Approximate values: calculated results with some random noise added.

Modelling a substitutional Te impurity (As or P site) at the In<sub>0.5</sub>Ga<sub>0.5</sub>As/InP(001) interface (1.43×10¹⁴/cm²) with approximate r2SCAN meta-GGA, one finds that the site energy w.r.t. the main interface site (substituting for As, 1st In<sub>0.5</sub>Ga<sub>0.5</sub>As atomic layer) is about -0.01 eV.
For a substitutional Be impurity (Ga or In site) at the In<sub>0.5</sub>Ga<sub>0.5</sub>As/InP(001) interface (1.43×10¹⁴/cm²), we find the approximate r2SCAN meta-GGA relative energy ΔE (substituting for In in InP atomic layer 7, main interface site = 0) to be 0.2 eV.
The energy for Ge-site substitution in the second Si<sub>0.25</sub>Ge<sub>0.75</sub> atomic layer with respect to the main interfacial site that approximate r2SCAN meta-GGA assigns to carbon replacing germanium or silicon at the interface between the Ge layer and the Si<sub>0.25</sub>Ge<sub>0.75</sub>(001) substrate (1.59×10¹⁴/cm²) (remark: the alloy is an ordered stand-in) is about 0.1 eV.
The E<sub>rel</sub> (In site, In<sub>0.25</sub>Ga<sub>0.75</sub>N interior, main interface site = 0) that approximate r2SCAN meta-GGA assigns to a substitutional Zn impurity (Ga or In site) at the In<sub>0.25</sub>Ga<sub>0.75</sub>N/GaN(0001) interface (2.85×10¹⁴/cm²) is about -0.01 eV.
Method: approximate HSE06 hybrid DFT; property: energy for Si-site substitution in the third atomic layer of Si with respect to the main interfacial site; structure: Ge on (110) Si with Pb substitution for either Ge or Si at the interface (1.59×10¹⁴/cm²); value: about 0.00 eV.
Using approximate HSE06 hybrid DFT, we find that the energy change on moving from the main interface site to an interstitial site in the interior of AlN for the AlN/GaN(0001) heterojunction with an interfacial Cu interstitial (2.85×10¹⁴/cm²) is about 0.54 eV.
